Machine-learning estimates, not calculations

| Formula | Theory | Remark | Work of separation (WoS) [J/m2] |
|---|---|---|---|
| Ni(100) deposited on NaH(100) | estimated r²SCAN+rVV10 | this method failed a lab check: work of separation | 1.51 |
| Ba3SnO(110) deposited on BaMoO4(001) | estimated r²SCAN+rVV10 | this method failed a lab check: work of separation | 0.56 |
| TiSi2(001) [Cmcm] deposited on Sr2TiO4(110) | estimated r²SCAN+rVV10 | this method failed a lab check: work of separation | 1.34 |
| β-Co(110) deposited on CdBr2(0001) | estimated r²SCAN+rVV10 | this method failed a lab check: work of separation | 0.54 |
| Cmcm ScSi(010) on Fm-3m Mg2Si(110) | estimated r²SCAN+rVV10 | this method failed a lab check: work of separation | 1.4 |
| P-3m1 Ti2O(10-10) on Pm-3m YPd3(111) | estimated r²SCAN+rVV10 | - | 4.19 |
| Pnnm RuSb2(010) on R-3m MgAl2Se4(0001) | estimated r²SCAN+rVV10 | - | 0.28 |
| R-3m Ti8C5(01-12) on Pca21 PtGeSe(010) | estimated r²SCAN+rVV10 | this method failed a lab check: work of separation | 2.12 |
| Im-3m Li(100) on P63/mmc ZrNi3(10-10) | estimated r²SCAN+rVV10 | - | 2.16 |
| TaNi3(100) deposited on LaMg3(111) | estimated r²SCAN+rVV10 | - | 3.05 |
| SiTe2(01-11) deposited on SrNb4O6(001) | estimated r²SCAN+rVV10 | - | 1.05 |
| CuAlS2(110) deposited on KCl(100) | estimated r²SCAN+rVV10 | - | 0.37 |
| P-6m2 MoP(10-10) on P-43m Cu3TaSe4(110) | estimated r²SCAN+rVV10 | this method failed a lab check: work of separation | 0.76 |
| TbZn(100) deposited on BaAg2(011) | estimated r²SCAN+rVV10 | - | 1.67 |
| BaAg5(0001) deposited on Ca2Si(100) | estimated r²SCAN+rVV10 | this method failed a lab check: work of separation | 1.25 |
| WC(10-10) deposited on PtTe(0001) | estimated r²SCAN+rVV10 | - | 1.08 |
| BaHBr(001) deposited on LiF(100) | estimated r²SCAN+rVV10 | - | 0.2 |
| Pm-3m HoRh(110) on R-3m B6P(10-11) | estimated r²SCAN+rVV10 | this method failed a lab check: work of separation | 3.32 |
| P42/nmc Nb4O5(100) on R-3c Ni3C(01-12) | estimated r²SCAN+rVV10 | - | 4 |
| BaMg2Sb2(0001) deposited on ilmenite-type CaSnO3(0001) | estimated r²SCAN+rVV10 | - | 1.15 |
| TaP(101) deposited on Nd2O3(0001) | estimated r²SCAN+rVV10 | this method failed a lab check: work of separation | 1.61 |
| P63mc MoN(10-10) on Pm-3m BaSnO3(100) | estimated r²SCAN+rVV10 | this method failed a lab check: work of separation | 2.29 |
| Co2AlSi2(11-20) deposited on BaHCl(001) | estimated r²SCAN+rVV10 | this method failed a lab check: work of separation | 0.38 |
| TbN(100) deposited on Si3Ge(110) [diamond structure (100)] | estimated r²SCAN+rVV10 | - | 1.79 |
| YNi2(100) deposited on NiSb2(010) | estimated r²SCAN+rVV10 | - | 2.81 |
| Pt3Si(10-1) deposited on BaZnF4(110) | estimated r²SCAN+rVV10 | this method failed a lab check: work of separation | 1.19 |
| Ni3Se2(01-12) deposited on Ir3Ge7(110) | estimated r²SCAN+rVV10 | - | 1.91 |
| SrNbO3(010) deposited on CuBS2(110) | estimated r²SCAN+rVV10 | this method failed a lab check: work of separation | 1.09 |
| I41/amd TiO2(112) on Pm-3m K3OI(110) | estimated r²SCAN+rVV10 | - | 0.43 |
| P63/mmc NiAs(10-10) on Pm-3m YAg(111) | estimated r²SCAN+rVV10 | - | 3.05 |
| BaNb7O9(001) deposited on BaZnF4(010) | estimated r²SCAN+rVV10 | this method failed a lab check: work of separation | 0.99 |
| I4/mmm In(101) on P-62m TaN(10-11) | estimated r²SCAN+rVV10 | - | 1.69 |